crystal; symmetry; system; theory; result
Sc3MgAl3Ge2; P-62m; -; ML-DFT (r2SCAN); smallest principal plasma frequency 2.67 eV
AsCeMnO; P4/nmm; 300 K; ML-DFT (r2SCAN); κL 8.0 W/m·K